Estimated by a model fitted to DFT

Q: What does surrogate r2SCAN+rVV10 give for the WC (10-10) (P-6m2)/Nb2Se3 (10-1) (P2_1/m) interface?
A: The work of separation is 0.91 J/m².

Task: estimate the surrogate r2SCAN+rVV10 result for the interface between Ni (111) and TiO2 (110) (brookite structure) (remark: this method failed a lab check: a work of adhesion's change between two substrates).
Answer: work of separation 1.11 J/m²

Task: estimate the surrogate r2SCAN+rVV10 result for the RuGa2 (010) (Fddd)/GeTe (110) (Fm-3m) interface.
Answer: work of separation 1.7 J/m²

Task: estimate the surrogate r2SCAN+rVV10 result for the Tb2O2Te (103) (I4/mmm)/RbLaSe2 (0001) (R-3m) interface.
Answer: work of separation 0.23 J/m²

Task: estimate the surrogate r2SCAN+rVV10 result for the PbClF (001) (P4/nmm)/Ba3Nb2O8 (01-12) (R-3m) interface.
Answer: work of separation 0.48 J/m²

Q: What does surrogate r2SCAN+rVV10 give for the Mo2B (001) (I4/mcm)/V3B2 (201) (P4/mbm) interface?
A: The work of separation is 5.65 J/m².

Q: What does surrogate r2SCAN+rVV10 give for the Ta2C (10-10) (P-3m1)/Ca4P2O (001) (I4/mmm) interface (remark: this method failed a lab check: work of separation)?
A: The work of separation is 1.97 J/m².

Task: estimate the surrogate r2SCAN+rVV10 result for the Nd (0001) (P6_3/mmc)/Ta3B2 (110) (P4/mbm) interface.
Answer: work of separation 3.54 J/m²